Estimates, from a fitted model

ML-estimated band gap [eV]:
B₃Ca₁₀Br₃O₁₃ | 5.79
Sr₃AlN₃ [#176] | 1.59
Cs2AgBiBr3.3I2.7 | 2.10
Na₂PtSe₂ | 1.33
Ga1.7Cu0.3S2.8 | 2.56
Tb₄InSbS₉ [#41] | 2.14
Cs₂Sc₂Hg₄Te₃Se₅ | 1.56
ZnSb0.2Ga0.8AlTe4 | 1.61
SrPr₂Se₃.₉₂S₀.₀₈ | 2.14
La₅AsPS₉Cl₃ | 2.92
In₀.₉₉₅Se₀.₉₉₅B₀.₀₀₆Al₀.₀₀₄ | 1.31
SrY₂Si₂.₇Ge₀.₃O₁₀ | 6.47
Co0.47Ni0.53TiO3 | 2.27
Lu₀.₅₇Er₀.₄₃VO₄ | 3.64
MgSiSb2 | 1.36
Sr₂SiS₂O₂ [#11] | 4.49
MoGa₀.₀₀₁Se₁.₉₉₉ | 1.42
Sr4Ta2Se6O21 | 4.26
NiGe₂(ON)₂ | 2.88
BaAl₆Fe₃B₂Se₁₆ | 1.81
CsMg₀.₁W₁.₉O₆ [#227] | 3.08
RbAlCr2Si2O12 | 2.33
BaSSe₁.₆Si₀.₄O₆ | 4.70
Cs₃Sb₂Br₄.₅₆I₄.₄₄ | 2.18